Machine-learning estimates, not calculations

surrogate HSE06 gives boron-vacancy-assisted migration of boron-site germanium in zinc-blende BN (q = -2) a migration barrier of 3.63 eV.

ML-predicted r2SCAN predicts that O migration by the interstitial mechanism in SiC (P63mc) (4H, charge +2) has a migration barrier of 3.02 eV.

surrogate r2SCAN gives oxygen-vacancy-assisted migration of oxygen-site carbon in hexagonal La$_{2}$O$_{3}$ (q = -2) a migration barrier of 2.19 eV.

ML-estimated HSE06 gives chromium hopping between interstitial positions in rhombohedral YOF (q = +1) a migration barrier of 2.09 eV.

ML-r2SCAN gives manganese hopping between interstitial positions in cuprite Cu$_{2}$O (q = +2) a migration barrier of 0.53 eV.

ML-r2SCAN gives gallium hopping between interstitial positions in orthorhombic YF$_{3}$ (q = +3) a migration barrier of 1.59 eV.

ML-predicted r2SCAN gives C migration by the interstitial mechanism in GeO2 (P3121) (α-quartz, charge +2) a migration barrier of 1.19 eV.

ML-r2SCAN gives carbon-vacancy-assisted migration of carbon-site arsenic in diamond-cubic C (q = +1) a migration barrier of 9 eV.

estimated r2SCAN gives oxygen hopping between interstitial positions in wurtzite AlN (q = +2) a migration barrier of 2.33 eV.

surrogate HSE06 gives Si migration by the interstitial mechanism in HfZrO4 (Pc) (ordered ferroelectric, charge +2) a migration barrier of 1.78 eV.

ML-r2SCAN gives silver hopping between interstitial positions in bulk 2H-MoS$_{2}$ (q = +2) a migration barrier of 0.69 eV.

ML-r2SCAN gives indium hopping between interstitial positions in bulk 2H-WS$_{2}$ (q = +1) a migration barrier of 1.39 eV.